formula; space group; case; method; remark; result
amorphous Zn50Sc36In14 oxide; -; -; ML-r2SCAN+rVV10; a learned potential made the glass; gravimetric density 5.1 g/cc
Sb(0001) on YAlO3(100) (orthorhombic perovskite structure); -; -; ML-r2SCAN+rVV10 with HSE06 band edges; -; n-type Schottky barrier height 3.8 eV
Ta2O5(111) covered by Fe(110); -; -; ML-r2SCAN+rVV10; this method failed a lab check; interface separation energy 1.6 J/m²
triclinic Cs2CrMo2PbO12; P-1; -; ML-HSE; -; estimated VBM–CBM gap 3.6 eV
orthorhombic Au3Al5; Cmcm; (101) facet; ML-r²SCAN; -; r²SCAN adsorption energy of F -1.9 eV
orthorhombic Ti2W2N3; Cmmm; (201) facet; ML-r²SCAN; -; NH3 adsorption energy using the regularized-restored SCAN (r²SCAN) functional -1.1 eV
film of orthorhombic PtGe2(010) on trirutile MgSb2O6(001), fit 2; -; -; ML-r2SCAN+rVV10 with HSE06 band edges; this method failed a lab check; n-type Schottky barrier height 0.5 eV
tetragonal CuNi6Sn; P4/nmm; (001) facet; ML-RPBE; -; H adsorption energy (RPBE) -0.3 eV
amorphous GeO2–Sc2O3 (88.3 mol% GeO2, 11.7 mol% Sc2O3); -; -; an ML model of a learned potential; -; specific mass 3.5 g/cc
hexagonal NaTbP2S6; P63mc; -; ML-r2SCAN+rVV10; -; average linear thermal expansion coefficient at 300 K 16 ×10⁻⁶ K⁻¹
hexagonal Ni3N(11-21)/hexagonal SrAgP(10-12); -; -; ML-r2SCAN+rVV10; this method failed a lab check; work of separation per unit area 2.3 J/m²
film of hexagonal V2AlC(0001) on TiSi2-type RuAl2(001); -; -; ML-r2SCAN+rVV10 with HSE06 band edges; this method failed a lab check; n-type Schottky barrier height 0.8 eV
MgSe2; Pa-3; F on Se's site, in the growth that favours it most; ML-r2SCAN with HSE06 band edges; further charges may be stable; defect formation enthalpy with the Fermi energy at midgap 1.5 eV
monoclinic K3La2YO6; C2/m; -; ML-HSE; -; estimated VBM–CBM gap 5.3 eV
SiO2(100) (I-42d)/orthorhombic GaO2H(100); -; -; ML-r2SCAN+rVV10; this method failed a lab check; work of separation per unit area 1.8 J/m²
RhCu3Al2; P6/mmm; -; ML-r²SCAN; -; Drude plasma frequency 5.4 eV